A fitted model's guesses (not simulated directly)

ML-r²SCAN+rVV10 gives K2As2Se3S in P1, triclinic a hole density of states mass of 4.2 m_e.
ML-r2SCAN predicts that Ta3InN in Imma, orthorhombic has an elastic constant (C11) of 288 GPa.